Estimated by a model fitted to DFT

Formula & Functional & Remark & Ideal work of separation [J/m2] \\
\hline
α-Pt2Si(112) on top of hexagonal MoN(10-10) & ML-estimated r2SCAN+rVV10 & - & 2.66 \\
TaN(10-10) (P-6m2) on top of orthorhombic V2B3(111) & ML-estimated r2SCAN+rVV10 & - & 2.45 \\
P-3m1 Ni2In3(0001) on Fm-3m KF(100) & ML-estimated r2SCAN+rVV10 & this method failed a lab check: work of separation & 0.4 \\
orthorhombic PtF4(100) on top of cubic MgAl2O4(111) & ML-estimated r2SCAN+rVV10 & - & 2.3 \\
P6/mmm LaGa2(10-11) on C2/c LaNbO4(010) & ML-estimated r2SCAN+rVV10 & this method failed a lab check: work of separation & 0.77 \\
tetragonal CuGaS2(103) on top of loellingite FeAs2(010) & ML-estimated r2SCAN+rVV10 & - & 1.02 \\
hexagonal Mg(10-10) on top of tetragonal V5Si3(101) & ML-estimated r2SCAN+rVV10 & - & 2.38 \\
orthorhombic Mo2C(010) on top of bcc W(100) & ML-estimated r2SCAN+rVV10 & - & 5.5 \\
tetragonal WSi2(001) on top of C15 HfMo2(110) & ML-estimated r2SCAN+rVV10 & - & 4.92 \\
CrB-type NiB(010) on top of orthorhombic As2O5(100) & ML-estimated r2SCAN+rVV10 & this method failed a lab check: work of separation & 1.66 \\
hexagonal LaGa2(10-12) on top of TiSi2(001) (Fddd) & ML-estimated r2SCAN+rVV10 & - & 2.07 \\
tetragonal TiAl(110) on top of trigonal Hf2N2S(01-11) & ML-estimated r2SCAN+rVV10 & this method failed a lab check: work of separation & 1.66 \\
P63/mmc NiSb(10-10) on P63/mmc WB2(0001) & ML-estimated r2SCAN+rVV10 & - & 2.99 \\
Ir(111) on HfSi2(101) (C49 structure) & ML-estimated r2SCAN+rVV10 & this method has passed no lab check, and failed one on pairs that react & 4.15 \\
cubic ScPt3(100) on top of cubic LaRu2(111) & ML-estimated r2SCAN+rVV10 & - & 3.45 \\
hexagonal LiPd(10-10) on top of cubic TiRu(100) & ML-estimated r2SCAN+rVV10 & - & 3.9 \\
cubic PbS(110) on top of tetragonal CuAlSe2(101) & ML-estimated r2SCAN+rVV10 & - & 0.7 \\
tetragonal BaSrTi2O6(110) [perovskite (100)] on top of tetragonal InGaAs2(001) [zincblende (100)] & ML-estimated r2SCAN+rVV10 & - & 1.36 \\
trigonal Sm2O2S(01-11) on top of orthorhombic BaZnF4(110) & ML-estimated r2SCAN+rVV10 & - & 1.06 \\
Pnma Ca2GeO4(100) on I4/mmm Bi2O2Se(112) & ML-estimated r2SCAN+rVV10 & - & 1.27 \\
P6/mmm HfB2(0001) on Fm-3m Co2MnSi(111) & ML-estimated r2SCAN+rVV10 & - & 5.09 \\
fluorite ThO2(110) on top of cubic BaSnO3(100) & ML-estimated r2SCAN+rVV10 & - & 1.56 \\
tetragonal Nb21S8(100) on top of hexagonal MoSe2(0001) & ML-estimated r2SCAN+rVV10 & this method failed a lab check: work of separation & 1 \\
WC-type ZrTe(10-11) on top of orthorhombic CaNb2O4(010) & ML-estimated r2SCAN+rVV10 & this method failed a lab check: work of separation & 0.9 \\